Properties predicted by machine learning for materials that may not exist (not calculations)

With ML-r²SCAN+U, we obtain for NdSbSiO$_{6}$ [P312] a bulk modulus of 174 GPa.
Calculations on Sr$_{2}$CaYV$_{4}$O$_{12}$ [I4/m] with ML-r²SCAN+U yield a bulk modulus of 190 GPa.
Calculations on Zn$_{2}$In$_{8}$SnSe$_{3}$S$_{13}$ [P$\bar{1}$] with ML-r²SCAN yield a bulk modulus of 58 GPa.
Calculations on ScTe$_{2}$ [Pa$\bar{3}$] with ML-r²SCAN+rVV10 yield a bulk modulus of 51 GPa.
With ML-r²SCAN, we obtain for TlBS$_{2}$ [R$\bar{3}$c] a bulk modulus of 21 GPa.
With ML-r²SCAN+U, we obtain for Rb$_{2}$SrSnO$_{4}$ [I$\bar{4}$] a bulk modulus of 41 GPa.
Calculations on CsLa$_{3}$Hf$_{4}$Sb$_{2}$S$_{2}$O$_{24}$ [P$\bar{3}$] with ML-r²SCAN yield a bulk modulus of 64 GPa.
With ML-r²SCAN, we obtain for La$_{3}$Zn$_{8}$ [Immm] a bulk modulus of 62 GPa.
Calculations on TiTa$_{2}$C$_{3}$ [P$\bar{3}$m1] with ML-r²SCAN yield a bulk modulus of 314 GPa.
Calculations on Ba$_{3}$Pd$_{7}$C$_{2}$ [R$\bar{3}$m] with ML-r²SCAN yield a bulk modulus of 90 GPa.
Calculations on Ni$_{2}$Zn$_{3}$Ge [Fd$\bar{3}$m] with ML-r²SCAN+rVV10 yield a bulk modulus of 142 GPa.
Calculations on arsenic pentasulfide [C2/c] with ML-r²SCAN+rVV10 yield a bulk modulus of 13 GPa.
Calculations on potassium metagermanate [P$\bar{4}$m2] with ML-r²SCAN yield a bulk modulus of 49 GPa.
With ML-r²SCAN, we obtain for GdY$_{4}$Mg$_{3}$Ge$_{6}$Ir$_{7}$ [Imm2] a bulk modulus of 136 GPa.
Calculations on Be4Se3O [Pmn21] with ML-r²SCAN yield a bulk modulus of 95 GPa.
Calculations on AcMgGeI [R$\bar{3}$m] with ML-r²SCAN+rVV10 yield a bulk modulus of 29 GPa.
Calculations on Ba$_{9}$Hg$_{2}$Ir$_{3}$Pt [P4/mmm] with ML-r²SCAN yield a bulk modulus of 27 GPa.
With ML-r²SCAN, we obtain for Mg2V2B6MoW [Pmn21] a bulk modulus of 218 GPa.
Calculations on calcium titanate [P6$_{3}$/mmc] with ML-r²SCAN+U yield a bulk modulus of 168 GPa.
With ML-r²SCAN, we obtain for SrCa$_{2}$Au$_{4}$ [Immm] a bulk modulus of 55 GPa.
Calculations on VPdCo$_{4}$ [P3m1] with ML-r²SCAN yield a bulk modulus of 195 GPa.
Calculations on Cu$_{5}$N [Cmmm] with ML-r²SCAN yield a bulk modulus of 152 GPa.
With ML-r²SCAN+D4, we obtain for Ge$_{2}$S [Cmcm] a bulk modulus of 36 GPa.
With ML-r²SCAN, we obtain for Ca$_{5}$Pd$_{10}$Si$_{16}$ [F$\bar{4}$3m] a bulk modulus of 117 GPa.